Estimated by a model fitted to DFT

compound, method, remark, work of separation [J/m²]
orthorhombic V6Si5(010)/hexagonal BaAg5(11-21) junction, ML-r2SCAN+rVV10, -, 2
P-4m2 AlInP2(100) [zincblende (110)] on I4/mmm Bi2O2Se(103), ML-r2SCAN+rVV10, -, 0.97
tetragonal IrO2(100)/cubic Nb3Au(100) junction, ML-r2SCAN+rVV10, -, 5.63
trigonal La2O3(0001)/orthorhombic Cu2CdSiSe4(010) junction, ML-r2SCAN+rVV10, -, 0.67
tetragonal K2PtCl4(001)/cubic TmN(100) junction, ML-r2SCAN+rVV10, -, 0.31
tetragonal PtS(101)/orthorhombic RuP2(001) junction, ML-r2SCAN+rVV10, -, 1.91
Pt3Sn(111) on TaN(001) (rock salt structure), ML-r2SCAN+rVV10, "this method has passed no lab check, and failed one on pairs that react", 3.07
P63/mcm Ti5Si3(0001) on P-3m1 Hf2N2S(0001), ML-r2SCAN+rVV10, this method failed a lab check: work of separation, 2.29
Na(110) on CaMoO4(001) (scheelite structure), ML-r2SCAN+rVV10, this method failed a lab check: a work of adhesion's change between two substrates, 0.6
tetragonal HfO2(001)/orthorhombic ZnO2H2(101) junction, ML-r2SCAN+rVV10, -, 0.98
Cmcm ScGe2(010) on Pna21 CdP2(100), ML-r2SCAN+rVV10, this method failed a lab check: work of separation, 1.43
tetragonal TaRu(111)/orthorhombic TiGe2(111) junction, ML-r2SCAN+rVV10, -, 3.86
hexagonal TiSe(10-10)/TiSi2(111) [Fddd] junction, ML-r2SCAN+rVV10, -, 1.63
I4/mmm MoSi2(101) on R-3c LaAlO3(11-20), ML-r2SCAN+rVV10, this method failed a lab check: work of separation, 1.48
hexagonal VB2(10-12)/hexagonal NiSb(10-11) junction, ML-r2SCAN+rVV10, -, 3.76
hexagonal Zr5Al3C(10-10)/cubic NiMnSb(110) junction, ML-r2SCAN+rVV10, -, 2.75